ML-DFT (PBEsol) predicts that Sr4N (Pm-3m) has a resistivity ρ at 300 K of 22 μΩ cm.

ML-r2SCAN meta-GGA predicts that LaAl4Si3 (P-3) has a resistivity ρ at 300 K of 25 μΩ cm.

ML-r2SCAN meta-GGA gives GaPd (Pm-3m) a resistivity ρ at 300 K of 14 μΩ cm.

ML-r2SCAN meta-GGA gives ZnSn (Fm-3m) a resistivity ρ at 300 K of 9 μΩ cm.

ML-DFT (PBEsol) predicts that WN (P-6m2) has a resistivity ρ at 300 K of 17 μΩ cm.

ML-DFT (PBEsol) gives Rh2TaAl (Fm-3m) a resistivity ρ at 300 K of 71 μΩ cm.

ML-r2SCAN meta-GGA gives CaCoCuGe2 (I-4m2) a resistivity ρ at 300 K of 24 μΩ cm.

ML-DFT (PBEsol) gives SV2SiC (Cmcm) a resistivity ρ at 300 K of 44 μΩ cm.

ML-r2SCAN meta-GGA predicts that Zr5Nb5Fe2B5P3 (P4/nmm) has a resistivity ρ at 300 K of 52 μΩ cm.

ML-DFT (PBEsol) gives Mn2BiTe (P4/nmm) a resistivity ρ at 300 K of 81 μΩ cm.

ML-DFT (PBEsol) predicts that ScTaTi5SnC5 (P4/mmm) has a resistivity ρ at 300 K of 26 μΩ cm.

ML-DFT (PBEsol) predicts that MgHf2C (P-4) has a resistivity ρ at 300 K of 42 μΩ cm.